Neural-network predictions for known or invented materials (not first-principles results):

Q: What does ML-r²SCAN give for ScPd2Ga on 4H-SiC(0001)?
A: The interface energy is 1.46 J/m².

Q: What does ML-r²SCAN+rVV10 with HSE06 band edges give for Mo on As's site in CdAs2 in I4122 (remark: further charges may be stable)?
A: The transition level above valence band (+1/0) is 0.60 eV.

Q: What does ML-r²SCAN give for Sc2MgAu in I-43d?
A: The bulk modulus is 74 GPa.

Q: What does ML-r²SCAN give for amorphous 62SiO2–38SrO (mol%) (remark: a learned potential made the glass)?
A: The formation energy is -3.09 eV/atom.

Task: estimate the ML-r²SCAN+D3 result for a-Ge48Ga18Te25Se9 (remark: a learned potential made the glass).
Answer: formation energy -0.10 eV/atom

Q: What does ML-r²SCAN+rVV10 give for the (1 0 1) facet of tetragonal Pb26BeS27 in No. 139?
A: The surface energy is 0.41 J/m2.

Task: estimate the ML-r²SCAN+rVV10 result for BaAc5Sb2Te4 in P4/mmm.
Answer: bulk modulus 51.5 GPa

Q: What does ML-r²SCAN give for the (0 1 2) facet of monoclinic Hf2CuGe in No. 11?
A: The work function is 4.26 eV.

Q: What does ML-r²SCAN+rVV10 give for the (10-11) facet of rhombohedral Bi2Pb(AsO4)2 in No. 166?
A: The surface energy is 0.56 J/m2.

Q: What does ML-r²SCAN+rVV10 with HSE06 band edges give for Fm-3m Ag(111) on P63/mmc MgMoN2(10-12) (remark: this method failed a lab check)?
A: The electron barrier is 1.17 eV.

Task: estimate the ML-r²SCAN result for orthorhombic K3CoSn4 in No. 59.
Answer: estimated band gap 0.52 eV

Task: estimate the ML-r²SCAN result for the (10-10) facet of trigonal TlGeSe3 in No. 144.
Answer: surface energy 0.15 J/m2

Q: What does ML-r²SCAN give for nickel containing dissolved zinc at 750 kelvin?
A: The free energy of segregation to grain boundaries is -0.17 eV.

Task: estimate the ML-RPBE result for the (1 1 2) facet of tetragonal FeO2 (iron dioxide) in No. 141.
Answer: adsorption energy of Cl by RPBE 0.66 eV

Q: What does ML-r²SCAN on a learned potential's paths give for Ca migration by the vacancy mechanism in Ca3BN3 in P63/mmc (charge: 2, path: the easiest)?
A: The migration barrier is 1.01 eV.

Task: estimate the ML-r²SCAN result for VPO5 in Cc.
Answer: electronic permittivity 4.14

Q: What does ML-r²SCAN+rVV10 give for a Cr (110) coating on Hf-terminated orthorhombic perovskite-type SrHfO3 (101) (remark: this method failed a lab check)?
A: The work of separation is 1.87 J/m².

Q: What does ML-r²SCAN with HSE06 band edges give for the O vacancy (V_{O}) in rhombohedral Sr3W2O9 in No. 167 (remark: further charges may be stable)?
A: The transition level above valence band (+1/0) is 3.60 eV.

Q: What does ML-r²SCAN+rVV10 give for Yb/In site exchange in tetragonal YbInSb2 in No. 122 (charge: 0)?
A: The energy to exchange two nearby atoms is 1.23 eV.

Q: What does ML-r²SCAN+rVV10 give for the neutral Al vacancy (V_{Al}) in triclinic Al4GeSb2Se in No. 2 (μ_Al at the Al-rich limit)?
A: The defect formation energy is 2.11 eV.

Task: estimate the ML-revTPSS result for RbMo5Se2S8 in P-1.
Answer: estimated band gap 0.00 eV

Q: What does ML-r²SCAN+rVV10 with HSE06 band edges give for a Cmcm YSi (010) contact on P-3m1 BaMg2Sb2 (10-11) (remark: this method failed a lab check)?
A: The electron barrier is 0.17 eV.

Q: What does ML-r²SCAN give for the (10-10) surface of Ca2Th2N3 in P6/mmm?
A: The surface energy is 0.90 J/m2.

Task: estimate the ML-RPBE result for the (011) surface of Rb2LiVTe4 in Fddd.
Answer: adsorption energy of N by RPBE 1.75 eV

Task: estimate the ML-rev-vdW-DF2 result for rhombohedral Y2Ga2Se in No. 166.
Answer: estimated band gap 0.00 eV

Task: estimate the ML-HSE06 result for monoclinic V4Bi9I3O22 in No. 5.
Answer: electronic permittivity 5.26

Task: estimate the ML-HSE06 result for LiIn(NH2)4 in P21.
Answer: electronic permittivity 2.69

Q: What does ML-r²SCAN+rVV10 give for amorphous Ta50B32Si18 oxide (remark: a learned potential made the glass)?
A: The density is 5.12 g/cm³.

Q: What does ML-r²SCAN+rVV10 give for a film of Fm-3m NaCl (100) on Fm-3m LaSb (100) (remark: this method failed a lab check)?
A: The work of separation is 0.39 J/m².

Q: What does ML-r²SCAN give for rhombohedral MgW3N6 in No. 160 (at T = 300 K)?
A: The isotopically pure lattice thermal conductivity is 62 W/(m K).

Task: estimate the ML-r²SCAN+rVV10 result for a film of C2/c Nb2O5 (100) on Fd-3m Fe3O4 (111) (remark: this method failed a lab check).
Answer: work of separation 1.68 J/m²

Task: estimate the ML-r²SCAN result for La4Sn2Si in C2/m.
Answer: plasma frequency 1.80 eV